Estimated by a model fitted to DFT

compound & method & remark & result \\
\hline
cubic SrS(100) covered by tetragonal Ti$_5$Si$_4$(001) & ML-r²SCAN+rVV10 & this method failed a lab check: work of separation & separation work 1.05 J/m^2 \\
cubic ScNiBi(110) covered by hexagonal Tc(10-10) & ML-r²SCAN+rVV10 & this method failed a lab check: work of separation & separation work 3.06 J/m^2 \\
orthorhombic MoO$_3$(100) covered by hexagonal Mo$_2$GaC(0001) & ML-r²SCAN+rVV10 & this method failed a lab check: work of separation & separation work 2.45 J/m^2 \\
tetragonal Sn(110) covered by cubic PdCu$_3$(110) & ML-r²SCAN+rVV10 & - & separation work 2.67 J/m^2 \\
chalcopyrite AgAlTe$_2$(101) covered by trigonal SrMg$_2$N$_2$(0001) & ML-r²SCAN+rVV10 & - & separation work 0.67 J/m^2 \\
tetragonal Ba$_2$ZnN$_2$(101) covered by hexagonal MoP(10-11) & ML-r²SCAN+rVV10 & this method failed a lab check: work of separation & separation work 1.28 J/m^2 \\
Fm-3m Th(110) on P63/mmc Co(10-10) & ML-r²SCAN+rVV10 & - & separation work 3.83 J/m^2 \\
orthorhombic Cr$_3$C$_2$(100) covered by orthorhombic ScSi(010) & ML-r²SCAN+rVV10 & - & separation work 3.64 J/m^2 \\
Pm-3m YZn(100) on Pm-3m NiAl(110) & ML-r²SCAN+rVV10 & - & separation work 2.78 J/m^2 \\
P63mc MoN(11-20) on Pm-3m ScPt3(111) & ML-r²SCAN+rVV10 & - & separation work 3.84 J/m^2 \\
half-Heusler LiAlGe(110) covered by cubic SnF$_3$(100) & ML-r²SCAN+rVV10 & - & separation work 1.39 J/m^2 \\
cubic TlBr(100) covered by cubic ZrMo$_2$(100) & ML-r²SCAN+rVV10 & this method failed a lab check: work of separation & separation work 1.5 J/m^2 \\
orthorhombic SrH$_2$(100) covered by cubic ZrRh$_3$(110) & ML-r²SCAN+rVV10 & this method failed a lab check: work of separation & separation work 2.29 J/m^2 \\
P-3m1 PtSe2(0001) on P63/mmc Nd(0001) & ML-r²SCAN+rVV10 & - & separation work 2.42 J/m^2 \\
orthorhombic Cr$_3$C$_2$(001) covered by Cu3Au-type HfIr$_3$(100) & ML-r²SCAN+rVV10 & - & separation work 6.36 J/m^2 \\
trigonal PtSe$_2$(0001) covered by hexagonal Co(10-10) & ML-r²SCAN+rVV10 & - & separation work 1.58 J/m^2 \\
α-Co$_2$Si(001) covered by fluorite-type DyH$_2$(111) & ML-r²SCAN+rVV10 & - & separation work 2.51 J/m^2 \\
cubic LaH$_2$(110) covered by cubic ScPt(110) & ML-r²SCAN+rVV10 & - & separation work 1.42 J/m^2 \\
monoclinic Pd$_5$B$_2$(201) covered by hexagonal YSi$_2$(10-11) & ML-r²SCAN+rVV10 & - & separation work 2.85 J/m^2 \\
orthorhombic SrH$_2$(001) covered by trigonal AgScSe$_2$(10-10) & ML-r²SCAN+rVV10 & - & separation work 1.06 J/m^2 \\
NaCl-type InTe(110) covered by B2 HoHg(111) & ML-r²SCAN+rVV10 & - & separation work 2.04 J/m^2 \\
tetragonal CdSnAs$_2$(110) covered by bct In(101) & ML-r²SCAN+rVV10 & this method failed a lab check: work of separation & separation work 0.8 J/m^2 \\
bct In(101) covered by cubic LaPd$_3$(111) & ML-r²SCAN+rVV10 & - & separation work 2.05 J/m^2 \\
R-3m Bi2Te3(0001) on F-43m CuI(111)B & ML-r²SCAN+rVV10 & - & separation work 0.26 J/m^2 \\
rhombohedral Al$_4$C$_3$(0001) covered by cubic V$_3$Si(111) & ML-r²SCAN+rVV10 & this method failed a lab check: work of separation & separation work 2.85 J/m^2 \\
full-Heusler Co$_2$FeAl(110) covered by B2 NdCd(110) & ML-r²SCAN+rVV10 & - & separation work 3.13 J/m^2 \\
P-3m1 Zr5Te6(11-20) on P-4m2 InGaAs2(100) [zincblende (110)] & ML-r²SCAN+rVV10 & this method failed a lab check: work of separation & separation work 1.01 J/m^2 \\
CoAl(110) bonded to HfGeO$_4$(001) (scheelite type) & ML-r²SCAN+rVV10 & this method failed a lab check: a work of adhesion's change between two substrates & ideal work of separation (W$_{sep}$) 1.56 J/m^2 \\
Pnma TiB(001) on Im-3m Ir3Ge7(100) & ML-r²SCAN+rVV10 & - & separation work 3.39 J/m^2 \\
hexagonal CdSe(11-20) covered by hexagonal Mn$_5$Ge$_3$(10-10) & ML-r²SCAN+rVV10 & this method failed a lab check: work of separation & separation work 0.9 J/m^2 \\
orthorhombic CaBr$_2$(110) covered by TaN(10-10) [P-62m] & ML-r²SCAN+rVV10 & this method failed a lab check: work of separation & separation work 0.71 J/m^2 \\
rhombohedral RbHoO$_2$(0001) covered by cubic Ca(111) & ML-r²SCAN+rVV10 & this method failed a lab check: work of separation & separation work 0.17 J/m^2 \\